Surrogate-model predictions

1. Na (110) bonded to α-cristobalite-type SiO2 (111): ML-predicted r²SCAN+rVV10 (remark: this method failed a lab check: a work of adhesion's change between two substrates) ideal work of separation 1.14 J m⁻²
2. P-4m2 InGaAs2(100) [zincblende (110)] on I-42d CuAlS2(110): ML-predicted r²SCAN+rVV10 ideal work of separation 0.6 J m⁻²